Properties predicted by machine learning (not calculations):

compound	symmetry	method	remark	result
Sn2Cu2CoNi2S2	Fm-3m	ML-GW (G0W0@r2SCAN)	-	predicted band gap Eg 0.10 eV
a-Al₂O₃ covered by crystalline Tl	-	ML-r²SCAN	a learned potential made the glass; this method failed a lab check	effective gate work function φm,eff 3.78 eV